Surrogate-model predictions for possibly hypothetical materials.

## Ta2N [I41/amd], neutral Ta vacancy, Ta-rich
ML-r2SCAN results
E_f: 2.19 eV

## cubic Fr2NaYbF6 [Fm-3m]
ML-r2SCAN results
remark: without LO-TO splitting
highest optical phonon frequency at Γ: 434 cm-1

## Al(111) on Ta-ended Ta2N(0001) (ε-Fe2N structure)
ML-r2SCAN+rVV10 results
remark: this method failed a lab check
work of interfacial separation per unit area: 4.25 J/m²

## R-3m CsICl2(01-12) on C2/m AlWO4(20-1)
ML-r2SCAN+rVV10 with HSE06 band edges results
VBM of CsICl2 relative to AlWO4: 0.46 eV

## LiK2Co3F12 [R-3m]
ML-r2SCAN results
hole effective mass: 17.0 m_e

## tetragonal MgCd4S5 [I-4], lithium on the magnesium site (Li_{Mg})
ML-r2SCAN+rVV10 with HSE06 band edges results
remark: further charges may be stable
(0/-) defect level above the top of the valence band: 0.42 eV

## WS2 monolayer supported on CoSi2(111)
ML-r2SCAN+rVV10 with HSE06 band edges results
remark: this method failed a lab check
Ec − EF at the interface: 1.32 eV

## β-(AlxIn1−x)2O3 (x = 0.75)–β-AlxIn1−xGaO3 (x = 0.75) heterointerface, strained to β-Al0.75In0.5Ga0.75O3 (−201)
an ML model of a dielectric-dependent hybrid with spin–orbit coupling results
remark: this method failed a lab check
VBM of β-Al1.5In0.5O3 relative to β-Al0.75In0.25GaO3: -0.15 eV